Surrogate-model predictions

4H-SiC, Be_Si-Nb_Si pair by ML-HSE06 -> binding energy associated with Be_Si(-1) + Nb_Si(+1) → Be_Si–Nb_Si(0) 0.82 eV
monoclinic HfO2 in P21/c, C on O's site next to Na on Hf's site by ML-estimated HSE06 -> pair binding energy (C_O(+3) + Na_Hf(-3) → C_O–Na_Hf(0)) 3.27 eV
wurtzite GaN in P63mc, interstitial K next to interstitial Li by surrogate HSE06 -> binding energy when E_F lies at the conduction band's bottom -0.28 eV
zinc-blende AlAs in F-43m, scandium substituting for aluminum beside a niobium atom occupying an aluminum site by ML-estimated HSE06 -> charge-neutral pair binding energy 0.14 eV
zinc-blende InP, Ag on In's site next to Mg on In's site by surrogate HSE06 -> pair binding energy for a Fermi level at mid-gap -0.28 eV
alpha-Ge, Bi at a site normally held by Ge and an interstitial Li atom on neighbouring sites by ML-HSE06 -> binding energy at E_F = the valence band's top -0.28 eV
rock-salt MgO, Na on Mg's site next to interstitial Cu by surrogate HSE06 -> reaction energy gain for Na_Mg(-1) + Cu_i(+3) → Na_Mg–Cu_i(+2) 1.5 eV
diamond cubic Si in Fd-3m, interstitial Co next to a N interstitial by surrogate HSE06 -> complex binding energy for total charge +1 0.89 eV
alpha-quartz SiO2 in P3221, Ba_Si substitution paired with substitutional Be on the Si sublattice by surrogate HSE06 -> binding energy for Ba_Si(0) + Be_Si(-1) → Ba_Si–Be_Si(-1) 3.09 eV
hexagonal La2O3, complex of Ba in place of one La atom and N replacing an O atom by estimated HSE06 -> binding energy of the complex formed via Ba_La(-1) + N_O(+4) → Ba_La–N_O(+3) 0.95 eV
HfZrO4 in Pc, Sc on Hf's site next to a vacancy of Hf, an ordered alloy by ML-HSE06 -> complex binding energy with E_F at the conduction band's bottom -0.49 eV
α-Al2O3, first-neighbour pair formed by interstitial Be and a single F interstitial by ML-HSE06 -> energy released by the reaction Be_i(+2) + F_i(0) → Be_i–F_i(+2) 0.43 eV
anatase TiO2, substitutional Y on the Ti site and Na occupying one Ti site on neighbouring sites by ML-HSE06 -> binding energy when E_F lies at mid-gap -0.29 eV
diamond, interstitial Cl beside Ti in place of one C atom by surrogate HSE06 -> binding energy for E_F pinned at the valence band's top 1.12 eV